Estimates, from a fitted model

For each compound: ML-estimated formation enthalpy [eV/atom]; ML-estimated Debye temperature [K]; ML-estimated Young's modulus [GPa]; ML-estimated bulk modulus [gigapascals]; ML-estimated volume per atom [Å³]
KSmHI₅: -1.3 112 15.9 11.8 37.6
Rh₃N₅: 0.21 577 367 287 9.46
K₃(Ag₄Te₃)₂: -0.44 135 26.8 28.8 27.9
Ga₇S₁₀: -1.1 309 64 47.2 21.5
SrPt₆: -0.36 266 208 182 17.97
CoAg₂SnS₄: -0.40 229 52 55 22.2
BiN₃: 0.71 238 68 40.6 15.21
beryllium selenate: -1.5 399 67 33.9 12.44
Se₃O: -0.25 165 24.6 15.0 23.7
Li₆HfTe₃F₂₂: -2.8 284 42.2 29.4 12.85
Sr14Ge19: -0.59 262 66 47.2 27.3
ZrPd₅ (#216): -0.54 304 189 183 15.45
Al(HS)₃: -0.58 257 18.0 10.5 18.22
Co₂CF₂ (#164): -1.1 384 103 84 10.88
MgNb2F12: -3.3 314 47.9 22.1 14.06
RbAg₃F₄: -1.5 181 28.9 45.9 16.99
molybdenum trisulphide (#221): -0.51 291 70 43.0 20.4
Ni₂Sn₃: -0.25 283 128 109 18.23
RbVCrF₉: -2.9 251 31.0 18.4 14.80
Gd₂NiS₄: -1.8 285 95 77 19.81
Ag₃InS₃ (#161): -0.35 155 29.0 43.6 21.2
ZnH₂Cl₂O: -1.3 238 25.6 18.7 16.29
ZnPb₂ (#140): 0.04 126 35.9 44.5 25.3
SmFO (#129): -4.2 392 163 129 14.18
MgN₂O₆: -1.0 355 36.8 28.0 12.01
TlO: -0.78 164 48.3 59 17.60
Sm₀.₀₅Nd₀.₉₅CoO₂.₉₈₂: -2.6 473 227 175 10.80
CoTaS3: -0.9 279 82 51 17.69
TiV2Pb: -0.09 284 135 129 16.39
Sc₄Sn₂₃Pt₆: -0.52 234 104 90 22.4
RbAlBF₇: -3.5 317 42.9 25.1 13.65
Rb₃FeF₆: -2.9 262 38.7 36.1 18.20